K2GeP2 in P4_2/mnm, tetragonal by ML-r2SCAN+SOC → coefficient α of the SOC-induced valence-band spin splitting 0.0000 eV Å
SrAs2F12 in P-1, triclinic by ML-r2SCAN+SOC → coefficient α of the SOC-induced valence-band spin splitting 0.0000 eV Å
Ba3PbO5 in I4/mcm by ML-r2SCAN+SOC → coefficient α of the SOC-induced valence-band spin splitting 0.0000 eV Å
Rb2PtCl4F2 in I4/mmm, tetragonal by ML-r2SCAN+SOC → coefficient α of the SOC-induced valence-band spin splitting 0.0000 eV Å
Cs2PF7 in Fm-3m, cubic by ML-r2SCAN+SOC → coefficient α of the SOC-induced valence-band spin splitting 0.0000 eV Å
RbThMo3HSe9 in P4mm, tetragonal by ML-r2SCAN+SOC → coefficient α of the SOC-induced valence-band spin splitting 0.1222 eV Å
BaLaNaSeS2 in Cmcm by ML-r2SCAN+SOC → coefficient α of the SOC-induced valence-band spin splitting 0.0000 eV Å
C16H14SrO7 in P-1, triclinic by ML-r2SCAN+SOC → coefficient α of the SOC-induced valence-band spin splitting 0.0000 eV Å
MgZn14CuSe16 in P2_1, monoclinic by ML-r2SCAN+SOC → coefficient α of the SOC-induced valence-band spin splitting 0.0943 eV Å
AgGeSbI6Br4 in P-1, triclinic by ML-r2SCAN+SOC → coefficient α of the SOC-induced valence-band spin splitting 0.0000 eV Å
Si4H6O3S2 in P21/c by ML-r2SCAN+SOC → coefficient α of the SOC-induced valence-band spin splitting 0.0000 eV Å
Cs2MgAl2Te2Se4S2 in P-1 by ML-r2SCAN+SOC → coefficient α of the SOC-induced valence-band spin splitting 0.0000 eV Å
Rb2PbCO4 in Pmmn, orthorhombic by ML-r2SCAN+SOC → coefficient α of the SOC-induced valence-band spin splitting 0.0000 eV Å
As13H12Se2 in Aem2, orthorhombic by ML-r2SCAN+SOC → coefficient α of the SOC-induced valence-band spin splitting 0.1460 eV Å
Cu2MoH9C8O in P-1, triclinic by ML-r2SCAN+SOC → coefficient α of the SOC-induced valence-band spin splitting 0.0000 eV Å
Ba3CdO4 in Cmmm, orthorhombic by ML-r2SCAN+SOC → coefficient α of the SOC-induced valence-band spin splitting 0.0000 eV Å